Machine-learning estimates, not calculations

When ZnCl2 (010) (Pna2_1)/NaCl (100) (Fm-3m) is calculated with ML-r2SCAN+rVV10, the work of separation is 0.29 J/m².